Sr2MgZn3 [#8]; ML-r2SCAN; elastic modulus c11 51 GPa
Y9NbGa2Ge5 [#194]; ML-r2SCAN; elastic modulus c11 145 GPa
Au3O2 [R-3m]; ML-r2SCAN; elastic modulus c11 161 GPa
CoNb3O8 [Cm]; ML-r2SCAN+U; elastic modulus c11 235 GPa
ThAg [#62]; ML-r2SCAN; elastic modulus c11 103 GPa
BeCoGa [#12]; ML-r2SCAN; elastic modulus c11 269 GPa
LaZn2Al [P42/mnm]; ML-r2SCAN; elastic modulus c11 119 GPa
SrCrN2 [#122]; ML-r2SCAN; elastic modulus c11 195 GPa
Ta3Be4Zn8W9 [#128]; ML-r2SCAN; elastic modulus c11 378 GPa
La2ZnNiPd [#166]; ML-r2SCAN; elastic modulus c11 97 GPa
LaRh2 [#160]; ML-r2SCAN; elastic modulus c11 207 GPa
CsTl2AlF6 [R-3m]; ML-r2SCAN; elastic modulus c11 46 GPa
LaLi3P2S8 [#15]; ML-r2SCAN; elastic modulus c11 51 GPa
Bi5B6As3O21 [#14]; ML-r2SCAN+rVV10; elastic modulus c11 116 GPa
Li5InSn [#160]; ML-r2SCAN; elastic modulus c11 66 GPa
Ba2GaZn [P21/m]; ML-r2SCAN; elastic modulus c11 36 GPa
C15 ThOs2; ML-r2SCAN; elastic modulus c11 249 GPa
Sr2LaAg2 [P4/mbm]; ML-r2SCAN; elastic modulus c11 45 GPa
Zr6IrSn2 [#189]; ML-r2SCAN; elastic modulus c11 195 GPa
PtAlSi [#216]; ML-r2SCAN; elastic modulus c11 204 GPa
ZnAl5 [#12]; ML-r2SCAN; elastic modulus c11 144 GPa
ZrCo4Pd [#216]; ML-r2SCAN; elastic modulus c11 243 GPa
LaSi4In [#216]; ML-r2SCAN; elastic modulus c11 103 GPa
KNa2Si9P6 [Pnnn]; ML-r2SCAN; elastic modulus c11 73 GPa
Ca3Al8 [#71]; ML-r2SCAN; elastic modulus c11 98 GPa
MgGa2Ni3Ge3 [#6]; ML-r2SCAN; elastic modulus c11 185 GPa
Cu3CdO4 [#31]; ML-r2SCAN; elastic modulus c11 216 GPa
CrSb(PO4)2 [P21/m]; ML-r2SCAN+U; elastic modulus c11 104 GPa
Mg3IrO6 [#14]; ML-r2SCAN; elastic modulus c11 260 GPa
Ir8P5 [#44]; ML-r2SCAN; elastic modulus c11 396 GPa
AlFe2TcNi7Mo [#160]; ML-r2SCAN; elastic modulus c11 369 GPa
Sc4CdZn3 [#123]; ML-r2SCAN; elastic modulus c11 121 GPa